Surrogate-model predictions for materials that may not exist.

With ML-hybrid DFT (HSE06), we obtain for Co substituting for Ga (Co_Ga) in ordered CuGaTe0.5S1.5 (C2, #5) (remark: further charges may be stable) an ε(0/-) − Ev of 0.08 eV.